Surrogate-model predictions

{"compound": "monoclinic HfO2", "space_group": "P21/c", "system": "As on Hf's site next to interstitial F", "method": "surrogate HSE06", "remark": "shallow levels aren't counted", "transition level above valence band (0/-2) [eV]": 3.48}
{"compound": "CdTe", "system": "I–Sc complex (I_Te–Sc_Cd)", "method": "ML-HSE06", "binding energy (positive if they attract) (between neutral defects) [eV]": -0.07}